Surrogate-model predictions

At the ML-r2SCAN meta-GGA level, orthorhombic Rb2Cu(CO3)2 (space group Fdd2) shows a cohesive energy of the solid of 5.03 eV atom⁻¹.
According to ML-r2SCAN meta-GGA, trigonal Cd2OS (space group P-3m1) has an electron effective mass along the c axis of 0.127 m0.